Please note that all values here are machine-learned estimates of the indicated method's results, not actual calculations or measurements. Some random noise has been added.

For Ca-terminated CaTiO3(010) covered first with H at a dose of 4.3e14 cm^-2 and then with Ag(111) (remark: this method failed a lab check: a work of adhesion's change between two substrates), the estimated r²SCAN+rVV10 relaxed work of separation is about 0.7 J m⁻².
The complex binding energy (positive means attraction) for neutral pair from neutral constituents for a complex of Li at an interstitial site and Zn substituting for In in InP (indium monophosphide), according to estimated HSE, is 1.6 eV.
According to estimated r²SCAN, the energy of segregation (dopant at the optimal interface site minus dopant in the semiconductor) for Sb at a site normally held by Ge at the interface that Ge(001) forms with YSi (remark: an idealized interface) equals -1.3 eV.
For a vacancy whose nearest neighbours include one Te and two Sn in diamond-cubic Ge, we find the estimated HSE total binding energy (energy released on assembling the neutral cluster from isolated neutral defects) to be 3.4 eV.
Estimated r²SCAN+rVV10 | Ag(111) on Ta-terminated tungsten carbide-structured TaN(10-12) with 0.83 ML of O between them (remark: this method has passed no lab check, and failed one on pairs that react) | separation energy per unit area (after relaxation, impurity kept on the side that minimizes the energy) | 0.3 J m⁻²
We report the estimated r²SCAN segregation energy (best interface site versus semiconductor bulk, negative values favour pile-up) for Mo at an interstitial site where C49-TiSi2 (C49) meets SiGe(001) (remark: an idealized interface) as about -2.5 eV.
Estimated energy of segregation (dopant at the optimal interface site minus dopant in the semiconductor) for the Pd (fcc)/Si(001) heterointerface hosting C occupying one Si site (remark: an idealized interface) (estimated r²SCAN): -0.3 eV.
Going by estimated r²SCAN, the segregation energy (dopant energy at the best interface site minus that inside the semiconductor) for the S_i defect at the Si(001) face beneath a layer of VGe2 (CrSi2 type) (remark: an idealized interface) should be -3.06 eV.
For an Ag_Ge-Pt_i pair in diamond-cubic germanium (Fd-3m), the binding energy E_b (neutral pair from neutral constituents, isolated defects minus complex) at the estimated HSE level of theory is 1.6 eV.
Estimated r²SCAN+rVV10 work of separation (relaxed, with the impurity staying on whichever surface gives the lower energy) for the Ni(001)/VC(001) interface after the addition of N at a coverage of 0.62 ML (remark: this method has passed no lab check, and failed one on pairs that react): 1.5 J m⁻².
The bulk-to-interface transfer energy (dopant energy at the best interface site minus that in the semiconductor) that estimated r²SCAN assigns to the Sn_Si substitutional defect where a-SiO1.22N0.52 meets Si(001) (remark: an idealized interface; a learned potential made the glass) is -0.5 eV.
Question: For BaWO4(001) covered first with a sheet density of 8.7e14 Mn atoms per cm² and then with Tl(0001) (remark: this method failed a lab check: a work of adhesion's change between two substrates), what is the relaxed interfacial work of separation in estimated r²SCAN+rVV10? Answer: about 0.4 J m⁻².
The work of adhesion (energy per area to part the interface into relaxed surfaces, leaving the impurity where the energy is lower) for Mo-terminated Mo3Si(001) covered first with O impurities at 9.5e14 cm⁻² and then with Sb(0001) (remark: not checked against measurements), according to estimated r²SCAN, is 0.3 J m⁻².
Question: For an interstitial B atom in the interfacial region of PdGe/Si(001) (remark: an idealized interface), what is the bulk-to-interface transfer energy (dopant energy at the best interface site minus that in the semiconductor) in estimated r²SCAN? Answer: about -3.2 eV.
